Compound; Functional; Remark; Unrelaxed work of separation [J m-2]
Ti3Ni on amorphous HfSiO4 with 2 O/nm² between them; ML-DFT (r2SCAN); a learned potential made the glass; 2.73
crystalline Ta3HfN4 on amorphous Al2O3; ML-DFT (r2SCAN); a learned potential made the glass; 1.04
Tl3Mo/a-Al2O3 interface; ML-DFT (r2SCAN); a learned potential made the glass; 0.36
W3As/a-ZrO2 interface; ML-DFT (r2SCAN); a learned potential made the glass; 0.97
largely disordered CrZr/a-ZrO2 interface, interfacial oxygen 4.5 nm⁻²; ML-DFT (r2SCAN); a learned potential made the glass; 3.94
Nb3Si on amorphous SiO2; ML-DFT (r2SCAN); a learned potential made the glass; 1.42
Zn3Re on amorphous HfO2; ML-DFT (r2SCAN); a learned potential made the glass; 1.06
SrCd/a-SiO2 interface; ML-DFT (r2SCAN); a learned potential made the glass; 2.18
OsNi/a-ZrO2 interface; ML-DFT (r2SCAN); a learned potential made the glass; 2.12
crystalline Pt3Mg on amorphous HfO2 with 2 O/nm² between them; ML-DFT (r2SCAN); a learned potential made the glass; 2.73
crystalline Mo3ZrN4/a-Al2O3 interface; ML-DFT (r2SCAN); a learned potential made the glass; 1.65
Zr3Al/a-HfO2 interface, interfacial oxygen 2 nm⁻²; ML-DFT (r2SCAN); a learned potential made the glass; 3.56